# A fitted model's guesses for possibly hypothetical materials (not simulated directly)

With ML-r2SCAN+rVV10, we obtain for amorphous Ni53Zr25Ga22 oxide (remark: a learned potential made the glass) a material density of 5.5 g/cm³.

With ML-HSE, we obtain for amorphous Ge18Si10Sb4Se56Te12 (remark: a learned potential made the glass) a predicted band gap E_g excluding band-tail states of 2.1 eV.

With ML-r²SCAN, we obtain for a (10-12)-oriented surface of ScNbFeAl3 [P63mc, hexagonal] a work function of 4.0 eV.

Calculations on ML PtSe2 contacted by TiN (100) with ML-r2SCAN+rVV10 yield a rigid work of separation of 1.0 J m-2.